Machine-learning estimates, not calculations

Ba2ZnBi2(110) covered by YB4(100)
functional: ML-estimated r2SCAN+rVV10
remark: this method failed a lab check: work of separation
work of interfacial separation: 1.61 J m-2

CaCN2(01-12) covered by TbHg(111)
functional: ML-estimated r2SCAN+rVV10
remark: this method failed a lab check: work of separation
work of interfacial separation: 0.91 J m-2

P4/mbm Mo3B2(201) on Pa-3 ZnSe2(110)
functional: ML-estimated r2SCAN+rVV10
remark: this method failed a lab check: work of separation
work of interfacial separation: 2.75 J m-2

Pd2B(101) covered by TiAl3(001)
functional: ML-estimated r2SCAN+rVV10
work of interfacial separation: 3.67 J m-2

V3B4(001) covered by Cu(100)
functional: ML-estimated r2SCAN+rVV10
work of interfacial separation: 3.57 J m-2

HoRh(110) covered by SmRh(110)
functional: ML-estimated r2SCAN+rVV10
work of interfacial separation: 3.22 J m-2

ZrH2(112) covered by NiS(10-11)
functional: ML-estimated r2SCAN+rVV10
work of interfacial separation: 2.53 J m-2

Pt3Sn(111)/ZnF2(100) interface
functional: ML-estimated r2SCAN+rVV10
remark: this method has passed no lab check, and failed one on pairs that react
work of separation (WoS): 0.51 J m-2

P63/mmc AlTi4N3(0001) on P63/mmc Tm(0001)
functional: ML-estimated r2SCAN+rVV10
work of interfacial separation: 3.29 J m-2

Fm-3m KCl(110) on F-43m GaN(100)
functional: ML-estimated r2SCAN+rVV10
work of interfacial separation: 0.83 J m-2

Sr3SiO(001) covered by Nb3Ge(110)
functional: ML-estimated r2SCAN+rVV10
remark: this method failed a lab check: work of separation
work of interfacial separation: 1.95 J m-2

MnO(100) covered by InN(10-10)
functional: ML-estimated r2SCAN+rVV10
work of interfacial separation: 1.22 J m-2

FeAs2(010) covered by TiC(100)
functional: ML-estimated r2SCAN+rVV10
remark: this method failed a lab check: work of separation
work of interfacial separation: 1.28 J m-2

Fddd TiSi2(010) on P63/mmc AuSn(10-10)
functional: ML-estimated r2SCAN+rVV10
work of interfacial separation: 1.85 J m-2

Pd(100) covered by Ni3Sn4(100)
functional: ML-estimated r2SCAN+rVV10
work of interfacial separation: 3.49 J m-2

Au(100) covered by Ti3Al(10-10)
functional: ML-estimated r2SCAN+rVV10
work of interfacial separation: 3.91 J m-2

Hf(0001)/quartz-type GeO2(0001) interface
functional: ML-estimated r2SCAN+rVV10
remark: this method failed a lab check: a work of adhesion's change between two substrates
work of separation (WoS): 1.86 J m-2

AlSb(110) covered by Cu(111)
functional: ML-estimated r2SCAN+rVV10
remark: this method failed a lab check: work of separation
work of interfacial separation: 1.72 J m-2

GaAs(100) covered by rhombohedral CuAlO2(01-12)
functional: ML-estimated r2SCAN+rVV10
work of interfacial separation: 0.76 J m-2

ZnF2(100) covered by MnS(100)
functional: ML-estimated r2SCAN+rVV10
work of interfacial separation: 0.75 J m-2

Ti(0001) covered by NbAs2(20-1)
functional: ML-estimated r2SCAN+rVV10
work of interfacial separation: 3.98 J m-2

Pm-3m SrMg(110) on Amm2 BaTiO3(100)
functional: ML-estimated r2SCAN+rVV10
remark: this method failed a lab check: work of separation
work of interfacial separation: 1.81 J m-2

Pm-3m NiAl(110) on P6322 BaAl2O4(0001)
functional: ML-estimated r2SCAN+rVV10
remark: this method failed a lab check: work of separation
work of interfacial separation: 1.29 J m-2

Cu3Sn(100) covered by PtSe2(0001)
functional: ML-estimated r2SCAN+rVV10
work of interfacial separation: 0.73 J m-2

SnF4(001) covered by NiMnSb(100)
functional: ML-estimated r2SCAN+rVV10
remark: this method failed a lab check: work of separation
work of interfacial separation: 1.52 J m-2

Aem2 Bi2TeO5(100) on Fm-3m HgF2(100)
functional: ML-estimated r2SCAN+rVV10
work of interfacial separation: 0.93 J m-2

Au(100) covered by PrPt2(111)
functional: ML-estimated r2SCAN+rVV10
work of interfacial separation: 3.01 J m-2

Pnma CoB(110) on Cmcm ZrSi2(021)
functional: ML-estimated r2SCAN+rVV10
work of interfacial separation: 3.51 J m-2

P63/mmc Os(0001) on Pm-3m Pd3Sn(100)
functional: ML-estimated r2SCAN+rVV10
work of interfacial separation: 4.41 J m-2

Im-3m Cs(100) on Pnma TiB(210)
functional: ML-estimated r2SCAN+rVV10
work of interfacial separation: 0.91 J m-2

P3121 Te(10-10) on I4/mmm Na2HgO2(001)
functional: ML-estimated r2SCAN+rVV10
work of interfacial separation: 0.22 J m-2

Mo5Si3(110) covered by SiTe2(10-10)
functional: ML-estimated r2SCAN+rVV10
work of interfacial separation: 2.95 J m-2